Machine-learning estimates for materials that may not exist:

formula; symmetry; theory; result
Ho1 O8 Tl1 W2; No. 15; ML-HSE06; electronic permittivity 4.44
Er7 In9 O24; No. 148; ML-r²SCAN+U and HSE06; electronic permittivity 3.87
Hg1 O7 Zn6; No. 5; ML-HSE06; electronic permittivity 4.31
Cs4 Se4 V1; No. 218; ML-r²SCAN and HSE06; electronic permittivity 3.71
Co3 F8 Zn1; No. 21; ML-r²SCAN+U and HSE06; electronic permittivity 2.24
Mg1 Na2 S1 Se3 Si1; No. 8; ML-r2SCAN; electronic permittivity 4.35
Al1 Br8 Nb1; No. 63; ML-r2SCAN; electronic permittivity by r2SCAN 3.70
Cl2 F2 Mn1 Ni1; No. 13; ML-r²SCAN+U and HSE06; electronic permittivity 2.95
Cs1 Mg1 N3 O6; No. 146; ML-r2SCAN; electronic permittivity 2.50
Cd1 I4 K2; No. 15; ML-r²SCAN and r²SCAN+rVV10; electronic permittivity 3.38
magnesium silicon nitride (MgSiN2); No. 33; ML-HSE06; electronic permittivity 4.01
ErSc(GaO3)2; R-3; ML-r2SCAN; electronic permittivity by r2SCAN 4.00
C1 Cs1 F1 O3 Zn1; No. 189; ML-HSE06; electronic permittivity 2.49
Ba2ZnO3; C2/c; ML-HSE06; electronic permittivity 3.79
B1 Li7 O5; No. 12; ML-r2SCAN; electronic permittivity 2.60
Ac2 Na1 O2 P1; No. 17; ML-r2SCAN; electronic permittivity by r2SCAN 6.16
AgCrTiS4; Imma; ML-r²SCAN and PBEsol+U; electronic permittivity 16.3
C3 F1 La2 Na1 O9; No. 187; ML-HSE06; electronic permittivity 2.83
Ba9 Cd12 S9 Se4 Te8; No. 1; ML-r2SCAN; electronic permittivity by r2SCAN 6.06
F38 Fe7 Sc7 V1; No. 8; ML-HSE06; electronic permittivity 2.22
N3 Sc1 U1; No. 11; ML-HSE06; electronic permittivity 8.7
rubidium vanadyl phosphate (RbVO(PO4)); No. 19; ML-r²SCAN+U and HSE06; electronic permittivity 2.52
dilithium sulfate (Li2SO4); No. 148; ML-HSE06; electronic permittivity 2.17
Li1 O3 Rb1 Zn2; No. 136; ML-r2SCAN; electronic permittivity 3.54
CdSr4O5; Cmc21; ML-r2SCAN; electronic permittivity 3.72
NbF3·2H2O; No. 14; ML-HSE06; electronic permittivity 2.45
Ru1 Te4 W1; No. 35; ML-r²SCAN and r²SCAN+rVV10; electronic permittivity 14.9
Cr10 La3 Mo6 O48 Y3; No. 162; ML-r²SCAN+U and HSE06; electronic permittivity 5.30
B2 Ga2 O7 Sr1; No. 155; ML-r2SCAN; electronic permittivity 2.54
Mg5 Po4 Rb1 S3 Sm1; No. 1; ML-r2SCAN; electronic permittivity by r2SCAN 5.52
aluminum orthotantalate (AlTaO4); No. 30; ML-r2SCAN; electronic permittivity 4.33
As1 Au1 O2; No. 5; ML-HSE06; electronic permittivity 4.50